CaSn2S4 in Ama2; ML-r2SCAN+rVV10 (remark: without LO-TO splitting); highest phonon wavenumber at q = 0 (without LO–TO splitting): 348 cm⁻¹
alpha-CrPO4-type SrCo$_{2}$Fe(PO$_{4}$)$_{3}$; ML-r2SCAN+U (remark: without LO-TO splitting); highest phonon wavenumber at q = 0 (without LO–TO splitting): 1153 cm⁻¹
Ba6O5F in C2/m; ML-r²SCAN (remark: without LO-TO splitting); highest phonon wavenumber at q = 0 (without LO–TO splitting): 327 cm⁻¹
Nb$_{3}$BrCl$_{7}$ in P3m1, no. 156; ML-r2SCAN+rVV10 (remark: without LO-TO splitting); highest phonon wavenumber at q = 0 (without LO–TO splitting): 389 cm⁻¹